# Estimates from a network trained on simulations for real and hypothetical materials (not calculations)

Task: estimate the ML-r2SCAN+rVV10 result for a dilute Te solute in Bi in C2/m.
Answer: solution energy relative to the elemental solute -0.19 eV

Q: What does ML-DFT-r2SCAN give for a dilute Mn dopant in Ti in P6₃/mmc?
A: The solution energy relative to the elemental solute is 0.12 eV.

Q: What does ML-DFT-r2SCAN give for a dilute Ga solute in Mn in P4132?
A: The solution energy relative to the elemental solute is -0.62 eV.

Task: estimate the ML-DFT-r2SCAN result for a dilute Hf solute in Cr in Im-3m.
Answer: solution energy relative to the elemental solute 1.44 eV

Q: What does ML-DFT-r2SCAN give for a dilute Ti dopant in W in Pm3̄n?
A: The solution energy relative to the elemental solute is -0.39 eV.

Task: estimate the ML-DFT-r2SCAN result for a dilute Ru dopant in body-centered cubic Mo.
Answer: solution energy relative to the elemental solute 0.60 eV

Q: What does ML-DFT-r2SCAN give for a dilute Ag dopant in fcc Au?
A: The solution energy relative to the elemental solute is -0.20 eV.

Task: estimate the ML-DFT-r2SCAN result for a dilute Si dopant in Hf in P6₃/mmc.
Answer: solution energy relative to the elemental solute -0.59 eV